Neural-network predictions for real and hypothetical materials (not first-principles results)

ML-r2SCAN+rVV10 with HSE06 band edges run on Al(001) on a Si2N2O(110) substrate finished: electron barrier = 3.77 eV
ML-r2SCAN run on Ga8NiMg2 (space group P4/mmm) finished: resistivity at 300 K = 15.0 μΩ cm
ML-r2SCAN+rVV10 run on tetragonal TiAl3(112)/tetragonal CuAu(110) interface (remark: this method failed a lab check) finished: work of separation = 3.08 J/m²
ML-r2SCAN with HSE06 band edges run on H-terminated diamond(110) contacted by YSn3 (remark: this method failed a lab check) finished: electron barrier = 4.85 eV
ML-r2SCAN with HSE06 band edges run on gallium phosphide (space group P6_3mc), zinc dopant on a gallium site (remark: further charges may be stable) finished: transition level above valence band (0/-1) = 0.05 eV
ML-r2SCAN run on Al3Co3Pt (space group P6_3/m) finished: formation energy = -0.46 eV/atom
ML-r2SCANh run on HgZnGe2P4 (space group I-4) (remark: without LO-TO splitting) finished: highest zone-center phonon = 396 cm-1
ML-r2SCAN+rVV10 run on RbKAgCl3 (space group P21/m) finished: estimated band gap = 3.10 eV
ML-r2SCAN run on ZnRhFeNb (space group Immm) finished: plasma frequency = 2.57 eV
ML-HSE06+SOC run on In0.4375Ga0.5625As0.3125Sb0.6875/CdS0.25Se0.6875Te0.0625 on GaSb(001) (remark: this method failed a lab check) finished: electron barrier from the first layer into the second = -0.17 eV
ML-r2SCAN run on amorphous SiO2/HfO2 stack with an oxide layer whose cations are 75% yttrium and 25% aluminum (remark: a learned potential made the glass; this method failed a lab check; the HfO2 is largely crystalline) finished: threshold shift = -0.288 V
an ML model of the study of a defect (r2SCAN+rVV10, against HSE06's band edges) run on lithium telluride (space group Pnma), iodine dopant on a tellurium site (remark: further charges may be stable) finished: defect's formation energy in mid-gap, under the growth that favours it = 0.10 eV
ML-r2SCAN+rVV10 run on ML MoSe2/In(101) interface finished: unrelaxed work of separation = 0.44 J/m²
ML-r2SCAN run on BiAgZr6 (space group Fmmm) finished: bulk modulus = 99 GPa
ML-r2SCAN run on V7TaIn24O56 (space group Fmm2) finished: static dielectric constant = 21.1
ML-r2SCAN+rVV10 run on W–Hf–O–N glass (20.7 at.% W, 6.5 at.% Hf, 68.5 at.% O and 4.4 at.% N) (remark: a learned potential made the glass) finished: Young's modulus = 51.1 GPa
ML-r2SCAN+rVV10 with HSE06 band edges run on W2Se3S (space group P-6m2), selenium-site vacancy, in the growth that favours it most (remark: further charges may be stable) finished: formation energy with Fermi level in mid gap = 2.06 eV
ML-r2SCAN run on Ba–La–Al–Bi–O glass (19.8 at.% Ba, 9.2 at.% La, 8.4 at.% Al, 6.6 at.% Bi and 56 at.% O) (remark: a learned potential made the glass) finished: static dielectric constant = 16.6
ML-r2SCAN run on AlSmLi2Ba5I2O16 (space group P2_12_12_1) finished: static dielectric constant = 15.8
ML-r2SCAN+rVV10 run on bismuth (space group P6_3/mmc), dilute substitutional fluorine finished: heat of solution from its element = 0.18 eV
ML-r2SCAN run on LaAc(AsO4)2 (space group I-4m2), (100) surface finished: ionization potential = 7.16 eV
ML-r2SCAN+rVV10 run on Si–Zr–O–N glass (36.3 at.% Si, 4 at.% Zr, 17.3 at.% O and 42.3 at.% N) (remark: a learned potential made the glass) finished: formation energy = -1.61 eV/atom
ML-r2SCAN+rVV10 run on NaCl-type TbAs(100)/orthorhombic InGaN2(010) [wurtzite (10-10)] interface (remark: this method failed a lab check) finished: work of separation = 1.38 J/m²
ML-r2SCAN+rVV10 run on ML WSi2N4/Td-WTe2 interface finished: unrelaxed work of separation = 0.27 J/m²
ML-r2SCAN run on Mg6Sr2Si3 (space group P-62m) finished: bulk modulus = 44.9 GPa
ML-r2SCAN+U run on CoC4O4·4H2O (space group C2/c) finished: hole mass = 7.5 m_e
ML-r2SCAN+rVV10 run on Im-3 CoSb3(110) on P63/mmc NiAs(10-10) (remark: this method failed a lab check) finished: work of separation = 1.56 J/m²
ML-r2SCAN+rVV10 run on amorphous Zn57W17As14Ge12 oxide (remark: a learned potential made the glass) finished: Young's modulus = 67 GPa
ML-r2SCAN+rVV10 run on Sn–P–Ga–O glass (24.3 at.% Sn, 4.7 at.% P, 4.3 at.% Ga and 66.7 at.% O) (remark: a learned potential made the glass) finished: density = 5.80 g/cm³
ML-r2SCAN run on Ir8Rh2Co (space group F-43m) finished: plasma frequency = 5.44 eV
an ML model of a dielectric-dependent hybrid+SOC run on SrZrO3/KNb0.5Ta0.5O3 heterostructure, coherently strained to (001)-oriented SrZrO3 (remark: this method failed a lab check) finished: electron barrier from the first layer into the second = -2.22 eV
ML-r2SCAN run on Mg4Fe3V9(212) (space group Pm) finished: surface energy = 1.76 J/m2